Bi4Se3S3 (space group Pmc2_1), N atom occupying a Se lattice site (N_Se); ML-DD-RSH-CAM (remark: further charges may be stable); transition level above valence band (+1/0): 0.31 eV
Mo4PtSr5O18 (space group C2); ML-HSE06; formation energy: -2.34 eV per atom
AgBi2GaS5 (space group Cmc21), Zn on Ga's site, in the growth that favours it most; ML-r2SCAN with HSE06 band edges (remark: further charges may be stable); formation energy with Fermi level in mid gap: -0.04 eV
a-TeNbON (30.1 at.% Te, 7.1 at.% Nb, 32.7 at.% O and 30.2 at.% N); ML-r2SCAN+rVV10 (remark: a learned potential made the glass); Young's modulus: 49.8 GPa